Estimated by a model fitted to DFT

surrogate HSE06 run on silicon, substitutional F on the Si site directly beside C substituting for Si (remark: shallow levels aren't counted) finished: transition level above valence band (+2/+1) = 0.23 eV
surrogate HSE06 run on 4H-SiC, complex of the Ni_i defect and a single Bi atom replacing C at nearest-neighbour separation (remark: shallow levels aren't counted) finished: +3/+2 level, VBM-referenced = 0.02 eV
estimated HSE06 run on monoclinic hafnium(IV) oxide, defect pair of N substituting for O and interstitial vanadium (remark: shallow levels aren't counted) finished: transition level above valence band (+2/+1) = 3.03 eV
ML-HSE06 run on monoclinic ZrO2, V_O defect directly beside Li at an interstitial site (remark: shallow levels aren't counted) finished: transition level for +3/+1 relative to the VBM = 3.45 eV
ML-predicted HSE06 run on α-quartz SiO2 (P3221), complex of Be on the Si site and a C interstitial (remark: shallow levels aren't counted) finished: ε(+2/+1) above the valence band maximum = 0.66 eV
surrogate HSE06 run on monoclinic Ga2O3, La-on-Ga substitution directly beside interstitial Fe (remark: shallow levels aren't counted) finished: ε(+2/+1) above the valence band maximum = 2.12 eV
ML-predicted HSE06 run on h-BN (P63/mmc), one Sr atom in place of a host B atom adjacent to one Cl atom in place of a host N atom (remark: shallow levels aren't counted) finished: E(+1/0) − E_VBM = 4.24 eV
estimated HSE06 run on HfZrO4 (Pc), substitutional Ge on the Zr site and F substituting for O side by side, an ordered alloy (remark: shallow levels aren't counted) finished: location of ε(+1/-1) above the valence band edge = 3.96 eV